Output of a DFT surrogate for known or invented materials

At the ML-r²SCAN level, NdPdSn [P-62m] (remark: without LO-TO splitting) shows a maximum zone-center phonon frequency (no LO-TO splitting) of 169 1/cm.